At the ML-r2SCAN+rVV10 level, Zr$_{0.74}$Ge$_{0.14}$Ta$_{0.12}$O$_{x}$ glass (remark: a learned potential made the glass) shows a Young's modulus of 124 GPa.
At the ML model of the study of a defect (r2SCAN, against HSE06's band edges) level, interstitial H in Si2ON2 (Cmc21) (remark: further charges may be stable) shows a defect's formation energy in mid-gap, under the growth that favours it of 2.11 eV.